Estimates, from a fitted model

# ML-estimated formation enthalpy per atom [eV/atom]; ML-estimated melting point [K]
IO₈Sc₃: -2.71 1984
AsKO₄Rb₂: -1.98 1230
W₀.₈₆Nb₀.₁₄O₂.₉₄₁: -2.24 1442
AgSb: 0.02 691
Cd₂N₆: 0.53 659
Cs₀.₉₈Tl₀.₀₂I: -1.78 884
BrMn: -0.84 1045
AuFe₂Pd: -0.06 1476
PbTe₂ [Fd3̄m, No. 227]: -0.24 893
Cd₃La: -0.34 1132
O₁₁Sb₂Sr₅ [C2/c, No. 15]: -2.71 2314
Al₂O₉Si₃: -3.24 1456
HfO₆Zr₂: -3.83 2790
TeZn₄: -0.20 814
CsAlZnF6: -3.36 1044
Sm₀.₉₇Eu₀.₀₃CoO₂.₉₈₂: -2.61 2044
CuIr: 0.07 1674
ErOs₀.₀₆₆₈Si₁.₆₀₃₂: -0.69 1730
SiTa: -0.51 2389
CeCuP₂Se₆: -0.75 1126
Au₅Hf₂: -0.54 1799
LaMn: -0.01 1139
Ni₅Ti: -0.30 1572
Ba₂CuSe₃: -1.64 1427
Ta₀.₉₈Nb₀.₀₂N₀.₉₉₆: -1.21 3083
Br₃F₁₀Na₃O₈Sn₄: -1.78 733
F₆FeK₂: -2.69 782
Cl₆Cs₂LaLi: -2.51 994
Al₈Cr₄La [I4/mmm, No. 139]: -0.25 1626
BaO₇S₂: -2.08 784
Fe₀.₃Zn₀.₇O [Fm3̄m, No. 225]: -1.67 1679
Cr₃Na₂O₁₀: -1.73 688